Machine-learning estimates, not calculations

## Pnma MoGe2(001)/P4/mmm TaRu(110) interface
ML-predicted r2SCAN+rVV10 results
work of separation: 4.24 J/m²

## Nb2O5(100) (B-type pentoxide structure)/Sr(111) interface
ML-predicted r2SCAN+rVV10 results
remark: this method failed a lab check: a work of adhesion's change between two substrates
work of separation: 1.99 J/m²

## Fm-3m HfO2(110) on P63/mmc CaIn2P2(0001)
ML-predicted r2SCAN+rVV10 results
work of separation: 0.93 J/m²

## Pm-3m TmIn3(111)/P6_3/mmc K3P(10-10) interface
ML-predicted r2SCAN+rVV10 results
remark: this method failed a lab check: work of separation
work of separation: 0.7 J/m²

## Pnma SrNbO3(010)/P4/nmm LaOBr(001) interface
ML-predicted r2SCAN+rVV10 results
remark: this method failed a lab check: work of separation
work of separation: 0.87 J/m²

## Pm-3m LaMg(100)/P-4m2 AlGaAs2(100) [zincblende (110)] interface
ML-predicted r2SCAN+rVV10 results
remark: this method failed a lab check: work of separation
work of separation: 2.01 J/m²

## P6_3/mmc Ru(10-10)/Pna2_1 BiInO3(100) interface
ML-predicted r2SCAN+rVV10 results
remark: this method failed a lab check: work of separation
work of separation: 2.24 J/m²

## TaB(111) (CrB structure)/Al3Sc(111) interface
ML-predicted r2SCAN+rVV10 results
remark: this method has passed no lab check, and failed one on pairs that react
work of separation: 3.29 J/m²

## Pm-3m LuMg(110)/P4/mmm MnGa(001) interface
ML-predicted r2SCAN+rVV10 results
work of separation: 3.02 J/m²

## Fd-3m ZnAl2S4(111)/P6_3/mmc CaIn2P2(0001) interface
ML-predicted r2SCAN+rVV10 results
work of separation: 1.36 J/m²

## P4/mmm TiAl(101)/Fd-3m Si(110) interface
ML-predicted r2SCAN+rVV10 results
remark: this method failed a lab check: work of separation
work of separation: 2.97 J/m²

## Pm-3m ScPt3(111)/I4/mmm NbPd3(112) interface
ML-predicted r2SCAN+rVV10 results
work of separation: 4.43 J/m²